Surrogate-model predictions for materials that may not exist:

ML-DFT (r2SCAN) run on RbLiLuF₅ (P2₁/c, no. 14) finished: vibrational free energy at 100 K = 44.2 meV atom⁻¹
ML-DFT (r2SCAN) run on W3Ge2 (P4/mbm) finished: vibrational free energy at 100 K = 25.6 meV atom⁻¹